Surrogate-model predictions

Formula, Case, Functional, Remark, Result
baddeleyite-type hafnia, Be–Sn complex (Be_Hf–Sn_Hf), ML-estimated DFT-HSE06, shallow levels aren't counted, transition level (0/2-) above Ev 1.46 eV
4H-silicon carbide, "S interstitial migration, doubly negative", ML-estimated DFT-r2SCAN, -, migration barrier 1.59 eV
corundum (aluminum oxide), B–O complex (B_Al–O_i), ML-estimated DFT-HSE06, -, complex binding energy for (B_Al–O_i)′′ formed from B_Al× + O_i′′ (energy cost of separating the pair) 1.02 eV